## amorphous Zn34As8S58
ML-r2SCAN with HSE06's shift results
remark: a learned potential made the glass; this method failed a lab check
predicted optical band gap (Tauc): 2.56 eV

## amorphous GeLaON (34.9 at.% Ge, 5.7 at.% La, 21.4 at.% O and 38 at.% N)
ML-r2SCAN with HSE06's shift results
remark: a learned potential made the glass; this method failed a lab check
predicted optical band gap (Tauc): 3.32 eV

## amorphous Sb17Ge15Se51S17
ML-r2SCAN with HSE06's shift results
remark: a learned potential made the glass; this method failed a lab check
predicted optical band gap (Tauc): 1.76 eV

## amorphous As60Nb40 oxide
ML-r2SCAN with HSE06's shift results
remark: a learned potential made the glass; this method failed a lab check
predicted optical band gap (Tauc): 4.20 eV